Machine-learning estimates, not calculations

Compound  Theory  Remark  Interfacial work of separation [J/m²]
film of Ni3Si(111) (Pm-3m) on C(111) (Fd-3m)  surrogate r2SCAN+rVV10  this method failed a lab check: work of separation  5.63
Sr(111) deposited on MoN-terminated MoN(11−20) (δ-MoN type)  surrogate r2SCAN+rVV10  this method has passed no lab check, and failed one on pairs that react  1.98
film of BaCu4S3(010) (Cmcm) on CsAuCl3(112) (I4/mmm)  surrogate r2SCAN+rVV10  -  0.6
film of Cd(10-10) (P63/mmc) on ScAl3(110) (Pm-3m)  surrogate r2SCAN+rVV10  -  1.9